Machine-learning estimates (not calculations).

Zr₃Ga/amorphous ZrO₂ interface, with 4.5 O/nm² at the interface by ML-DFT-r2SCAN (remark: a learned potential made the glass; this method failed a lab check) => effective work function 3.61 eV
Ag3Ti on amorphous HfO2 by ML-DFT-r2SCAN (remark: a learned potential made the glass; this method failed a lab check) => effective work function 3.77 eV
crystalline HfWN₂/amorphous HfO₂ interface by ML-DFT-r2SCAN (remark: a learned potential made the glass; this method failed a lab check) => effective work function 4.41 eV
GaTa/amorphous HfO₂ interface, with 4.5 O/nm² at the interface by ML-DFT-r2SCAN (remark: a learned potential made the glass; this method failed a lab check) => effective work function 4.37 eV
CdLu/amorphous HfO₂ interface by ML-DFT-r2SCAN (remark: a learned potential made the glass; this method failed a lab check) => effective work function 3.31 eV
crystalline Al₃Ag/amorphous ZrO₂ interface by ML-DFT-r2SCAN (remark: a learned potential made the glass; this method failed a lab check) => effective work function 3.57 eV
SbNb/amorphous HfO₂ interface by ML-DFT-r2SCAN (remark: a learned potential made the glass; this method failed a lab check) => effective work function 4.50 eV
crystalline IrNb/amorphous Al₂O₃ interface, with 2 O/nm² at the interface by ML-DFT-r2SCAN (remark: a learned potential made the glass; this method failed a lab check) => effective work function 4.50 eV
CuTa on amorphous HfO2 by ML-DFT-r2SCAN (remark: a learned potential made the glass; this method failed a lab check) => effective work function 3.87 eV
crystalline BaPtN₂/amorphous ZrO₂ interface by ML-DFT-r2SCAN (remark: a learned potential made the glass; this method failed a lab check) => effective work function 3.90 eV
crystalline Ni3Ir on amorphous HfO2 by ML-DFT-r2SCAN (remark: a learned potential made the glass; this method failed a lab check) => effective work function 4.76 eV
MoTl/amorphous HfO₂ interface by ML-DFT-r2SCAN (remark: a learned potential made the glass; this method failed a lab check) => effective work function 3.96 eV
W₃Re/amorphous HfO₂ interface by ML-DFT-r2SCAN (remark: a learned potential made the glass; this method failed a lab check) => effective work function 3.90 eV
crystalline ZrCrN₂/amorphous Al₂O₃ interface by ML-DFT-r2SCAN (remark: a learned potential made the glass; this method failed a lab check) => effective work function 3.36 eV
crystalline VAlC₂/amorphous HfSiO₄ interface by ML-DFT-r2SCAN (remark: a learned potential made the glass; this method failed a lab check) => effective work function 3.92 eV
Mo₃Ir/amorphous HfO₂ interface, with 4.5 O/nm² at the interface by ML-DFT-r2SCAN (remark: a learned potential made the glass; this method failed a lab check) => effective work function 4.46 eV
W₃V/amorphous HfSiO₄ interface by ML-DFT-r2SCAN (remark: a learned potential made the glass; this method failed a lab check) => effective work function 4.19 eV
Y₃Zn/amorphous SiO₂ interface by ML-DFT-r2SCAN (remark: a learned potential made the glass; this method failed a lab check) => effective work function 3.25 eV
largely disordered Y3Rh on amorphous HfO2 by ML-DFT-r2SCAN (remark: a learned potential made the glass; this method failed a lab check) => effective work function 3.33 eV
largely disordered TcZr/amorphous HfO₂ interface, with 2 O/nm² at the interface by ML-DFT-r2SCAN (remark: a learned potential made the glass; this method failed a lab check) => effective work function 3.71 eV
crystalline Al₃Mo/amorphous ZrO₂ interface by ML-DFT-r2SCAN (remark: a learned potential made the glass; this method failed a lab check) => effective work function 3.69 eV
crystalline Tc₃AlN₄/amorphous Al₂O₃ interface by ML-DFT-r2SCAN (remark: a learned potential made the glass; this method failed a lab check) => effective work function 3.86 eV
crystalline HfTaC₂/amorphous Al₂O₃ interface by ML-DFT-r2SCAN (remark: a learned potential made the glass; this method failed a lab check) => effective work function 3.75 eV
largely disordered CdTc/amorphous HfO₂ interface by ML-DFT-r2SCAN (remark: a learned potential made the glass; this method failed a lab check) => effective work function 3.94 eV
BaTi on amorphous ZrO2 with 2 O/nm² between them by ML-DFT-r2SCAN (remark: a learned potential made the glass; this method failed a lab check) => effective work function 3.47 eV
LuTa on amorphous Al2O3 by ML-DFT-r2SCAN (remark: a learned potential made the glass; this method failed a lab check) => effective work function 3.41 eV
crystalline Ta₃ZrN₄/amorphous Al₂O₃ interface, with 2 O/nm² at the interface by ML-DFT-r2SCAN (remark: a learned potential made the glass; this method failed a lab check) => effective work function 5.35 eV
crystalline MoBe on amorphous ZrO2 by ML-DFT-r2SCAN (remark: a learned potential made the glass; this method failed a lab check) => effective work function 3.94 eV
ReSi/amorphous Al₂O₃ interface, with 7 O/nm² at the interface by ML-DFT-r2SCAN (remark: a learned potential made the glass; this method failed a lab check) => effective work function 4.72 eV
crystalline Hf₃AlC₄/amorphous HfSiO₄ interface by ML-DFT-r2SCAN (remark: a learned potential made the glass; this method failed a lab check) => effective work function 3.98 eV
IrZn/amorphous ZrO₂ interface, with 4.5 O/nm² at the interface by ML-DFT-r2SCAN (remark: a learned potential made the glass; this method failed a lab check) => effective work function 4.79 eV
Sb₃Ta/amorphous Al₂O₃ interface, with 4.5 O/nm² at the interface by ML-DFT-r2SCAN (remark: a learned potential made the glass; this method failed a lab check) => effective work function 4.97 eV